Estimates for ideal, clean interfaces

According to ML-predicted r2SCAN+rVV10, a hexagonal YSi₂(112̄0)/cubic V₃Sn(111) junction has a work of separation of 3.38 J/m².
According to ML-predicted r2SCAN+rVV10, Cu(111) bonded to Sr-ended SrSnO₃(010) (remark: this method failed a lab check: a work of adhesion's change between two substrates) has a work of separation of 1.07 J/m².
According to ML-predicted r2SCAN+rVV10, Pm-3m YZn(100) on P63/mcm Nb5N6(10-10) has a work of separation of 4.57 J/m².
At the ML-predicted r2SCAN+rVV10 level, a face-centered cubic Au(111)/SiO₂(101) [I4̄2d] junction (remark: this method failed a lab check: work of separation) shows a work of separation of 1.51 J/m².
According to ML-predicted r2SCAN+rVV10, a hexagonal Mg(0001)/Cu3Au-type HfIr₃(110) junction has a work of separation of 3.82 J/m².
According to ML-predicted r2SCAN+rVV10, a fcc Cu(111)/orthorhombic YGe(001) junction has a work of separation of 2.22 J/m².
According to ML-predicted r2SCAN+rVV10, R-3c LaAlO3(01-12) on F-43m ZnS(100) has a work of separation of 1.61 J/m².
At the ML-predicted r2SCAN+rVV10 level, Cu(001) bonded to Ni₂B(101) (remark: this method has passed no lab check, and failed one on pairs that react) shows a work of separation of 3.87 J/m².
At the ML-predicted r2SCAN+rVV10 level, Be(0001) on Sr-ended SrHfO3(010) (orthorhombic perovskite structure) (remark: this method failed a lab check: a work of adhesion's change between two substrates) shows a work of separation of 1.01 J/m².
At the ML-predicted r2SCAN+rVV10 level, a tetragonal Mo₂N(001)/cubic Ca(110) junction shows a work of separation of 1.81 J/m².
At the ML-predicted r2SCAN+rVV10 level, a cubic BaF₂(110)/cubic Mg₂Ge(110) junction shows a work of separation of 1.08 J/m².
According to ML-predicted r2SCAN+rVV10, a D0a Cu₃Al(021)/tetragonal TiAl(101) junction has a work of separation of 3.36 J/m².
According to ML-predicted r2SCAN+rVV10, a tetragonal CuAu(110)/orthorhombic SrGd₂O₄(100) junction (remark: this method failed a lab check: work of separation) has a work of separation of 0.74 J/m².
According to ML-predicted r2SCAN+rVV10, a GdFeO3-type SrRuO₃(100)/tetragonal Pd₄Se(100) junction has a work of separation of 2.13 J/m².
According to ML-predicted r2SCAN+rVV10, Ce(111) bonded to TaSi₂(101̄1) (remark: this method has passed no lab check, and failed one on pairs that react) has a work of separation of 3.05 J/m².
According to ML-predicted r2SCAN+rVV10, Pd(111) on VB(101) (CrB structure) (remark: this method has passed no lab check, and failed one on pairs that react) has a work of separation of 4.12 J/m².
According to ML-predicted r2SCAN+rVV10, a hexagonal Ti₂InN(0001)/tetragonal Mo₅Si₃(101) junction has a work of separation of 4.44 J/m².
At the ML-predicted r2SCAN+rVV10 level, a hexagonal V₂AlC(0001)/rhombohedral Ba₃As₂O₈(0001) junction (remark: this method failed a lab check: work of separation) shows a work of separation of 1.25 J/m².
At the ML-predicted r2SCAN+rVV10 level, a L12-ordered CuAu₃(111)/rhombohedral CdCl₂(0001) junction (remark: this method failed a lab check: work of separation) shows a work of separation of 0.36 J/m².
At the ML-predicted r2SCAN+rVV10 level, Fm-3m Al(100) on Pm-3n Mo3Ga(110) shows a work of separation of 4.53 J/m².
At the ML-predicted r2SCAN+rVV10 level, a rhombohedral Ga₃PO₇(112̄0)/NaCl-type NaI(100) junction shows a work of separation of 1.03 J/m².
According to ML-predicted r2SCAN+rVV10, Al(111) on Ta2C(01−12) (anti-CdI2 structure) (remark: this method has passed no lab check, and failed one on pairs that react) has a work of separation of 3.44 J/m².
According to ML-predicted r2SCAN+rVV10, a tetragonal Sn(110)/B3 AlSb(111)B junction (remark: this method failed a lab check: work of separation) has a work of separation of 1.04 J/m².
At the ML-predicted r2SCAN+rVV10 level, a tetragonal Mo₅Ge₃(110)/A15 W(110) junction shows a work of separation of 5.27 J/m².
According to ML-predicted r2SCAN+rVV10, a cubic CsBr(110)/cubic BeS(110) junction has a work of separation of 0.26 J/m².
At the ML-predicted r2SCAN+rVV10 level, an orthorhombic CuTe(001)/orthorhombic ZrPtGe(100) junction shows a work of separation of 2.25 J/m².
According to ML-predicted r2SCAN+rVV10, RuAl(110) bonded to N-ended ε-TaN-structured TaN(112̄1) (remark: this method has passed no lab check, and failed one on pairs that react) has a work of separation of 3.32 J/m².
According to ML-predicted r2SCAN+rVV10, Rh(001) bonded to MoO₂(1̄01) (remark: this method has passed no lab check, and failed one on pairs that react) has a work of separation of 2.24 J/m².
At the ML-predicted r2SCAN+rVV10 level, Pnma Pd3B(001) on Pnma LaRhO3(001) (remark: this method failed a lab check: work of separation) shows a work of separation of 2.38 J/m².
According to ML-predicted r2SCAN+rVV10, P63mc GaN(10-10) on Immm Rb2PtS2(011) has a work of separation of 0.53 J/m².
At the ML-predicted r2SCAN+rVV10 level, an orthorhombic GeS(100)/hexagonal CuAlO₂(101̄0) junction shows a work of separation of 0.41 J/m².
According to ML-predicted r2SCAN+rVV10, a Chevrel-phase Mo₃Te₄(112̄0)/tetragonal Sm₂O₂Te(101) junction (remark: this method failed a lab check: work of separation) has a work of separation of 0.6 J/m².